Learned estimates of DFT results for materials that may not exist:

formula; symmetry; system; method; remark; result
Ti; P63/mmc; dilute Cu solute; ML-r2SCAN; -; solution energy relative to the elemental solute 0.38 eV
HoAgSn3S8; P6_3mc, #186; -; ML-optB86b-vdW; -; formation energy from the elements -0.69 eV/atom
MoZr/HfO2 gate stack; -; -; ML-r2SCAN; a learned potential made the glass; unrelaxed interfacial separation energy per unit area 3.27 J/m²
S in the Al matrix (T = 750 K); -; -; ML-r2SCAN; -; intergranular segregation free energy -1.03 eV
C11H12N4O3S; P-1, #2; -; ML-r²SCAN+rVV10; -; average electron effective mass 7.9 m₀
Zn5Ga4Al2; C2/m, #12; -; ML-r2SCAN; -; shear modulus μ 20.8 GPa
junction between KNbO3 and KSb0.75Nb0.25O3 grown on SrSnO3(001); -; -; an ML model of a dielectric-dependent hybrid+SOC; this method failed a lab check; barrier height for electrons going from the first layer to the second layer -0.46 eV
orthorhombic Nb5B6(010) on cubic FeSi(110); -; -; ML-r²SCAN+rVV10; this method failed a lab check; work per unit area to separate the interface into two free surfaces 4.65 J/m²
CaAl2O4; Fd-3m, #227; neutral vacant O site, O-rich; ML-r2SCAN; -; energy of formation 6.59 eV
Dy4Al5CSeS16; P6_3/mmc, #194; -; ML-r2SCAN; -; bulk resistivity at room temperature 120 μΩ cm
a-Mg0.41Ta0.36Si0.23O1.77; -; -; ML-r2SCAN; a learned potential made the glass; formation energy -2.96 eV/atom
diamond(110) with a Pd overlayer; -; -; ML-r2SCAN; -; interfacial energy 3.78 J/m²
a-Sc0.76Si0.17Ti0.07O1.62; -; -; an ML model of a learned potential; -; specific mass 3.60 g/cm³
a-Ge0.12Sb0.24Se0.64; -; -; ML-r²SCAN+rVV10; a learned potential made the glass; gravimetric density 4.78 g/cm³
Ta(111) contact to single-layer WS2; -; -; ML-r²SCAN+rVV10; -; unrelaxed separation energy per unit area 1.60 J/m²
cubic HoS(100)/cubic CaO(100) contact; -; -; ML-r²SCAN+rVV10 with HSE06 band edges; "this method failed a lab check; 4f levels left out"; φBn 0.94 eV
MoSi2(110) contact to single-layer TiS3; -; -; ML-r²SCAN+rVV10; -; unrelaxed separation energy per unit area 1.65 J/m²
Al4SnSe7; Pmn2_1, #31; -; ML-r²SCAN+rVV10; without LO-TO splitting; top zone-centre optical mode 438 1/cm
CaCu3Se6; C2/m, #12; (10-1) face; ML-PBEsol; -; workfunction 5.28 eV
orthorhombic Cu2SnTe3(010)/trigonal SiO2(01-11) contact; -; -; ML-r²SCAN+rVV10 with HSE06 band edges; this method failed a lab check; φBn 3.77 eV
Ag(111) contact to single-layer arsenene; -; -; ML-r²SCAN+rVV10; -; unrelaxed separation energy per unit area 0.83 J/m²
Ba3SrNi2W2O12; R3m, #160; -; ML-r2SCAN; without LO-TO splitting; top zone-centre optical mode 847 1/cm
NaTi2NbN4; R-3m, #166; -; ML-PBEsol; -; bulk modulus 193 GPa
Bi2P8Ir15RuRh6; P4_2mc, #105; (001) face; ML-r²SCAN+rVV10; -; surface energy σ 1.14 J/m²
a-Zn0.78Hf0.15In0.07O1.185; -; -; ML-r2SCAN; a learned potential made the glass; DC dielectric constant 14.5
Hf2BN; P-6m2; -; ML-r²SCAN, quasi-harmonic to first order; -; αV/3 at room temperature (r2SCAN) 6.0 ×10⁻⁶ K⁻¹
NaMg2GaTe2S2; Pc, #7; temperature: 300; ML-r2SCAN; -; κL (avg., isotopically pure, 300 K, r2SCAN-BTE) 2.65 W/m-K
junction between SrHfO3 and BaGe0.5Sn0.5O3 grown on LaScO3(001); -; -; an ML model of a dielectric-dependent hybrid+SOC; this method failed a lab check; barrier height for holes going from the first layer to the second layer -0.34 eV
Ga(010) contact to single-layer SnS2; -; -; ML-r²SCAN+rVV10 with HSE06 band edges; this method failed a lab check; φBn 0.77 eV
Zn0.6Lu0.4O0.85N0.37 gate dielectric on InGaAs2; -; -; ML-r²SCAN with hybrid band edges; "a learned potential made the glass; this method failed a lab check"; electron injection barrier 1.12 eV
CuAu(101) on an O-terminated delafossite-type PdCoO2(0001) substrate; -; -; ML-r²SCAN+rVV10; this method failed a lab check; reversible work per unit area to separate the interface into two free surfaces 2.35 J/m²
junction between GaSb0.8125As0.1875 and MgTe0.5S0.5 grown on AlAs(001); -; -; ML-HSE06+SOC; this method failed a lab check; barrier height for electrons going from the first layer to the second layer 0.19 eV